A fitted model's guesses for materials that may not exist.

Compound & Symmetry & Method & Remark & ω$_{max}$(Γ) [cm-1] \\
\hline
monoclinic AuBSe$_{2}$ & C2/c & ML-r²SCAN+rVV10 & without LO-TO splitting & 682 \\
triclinic potassium hydrogen selenite & P$\bar{1}$ & ML-DFT-r2SCAN & without LO-TO splitting & 3233 \\
ZnH34C24O16 & Pc & ML-r²SCANh & without LO-TO splitting & 3442 \\
orthorhombic Mg$_{13}$MnNi$_{4}$O$_{20}$ & Immm & ML-r²SCAN+U & without LO-TO splitting & 639 \\